Estimates, from a fitted model

Caption: orthorhombic GeS0.85Se0.15 (Pnma) unit cell. ML-estimated direct gap: 2.56 eV.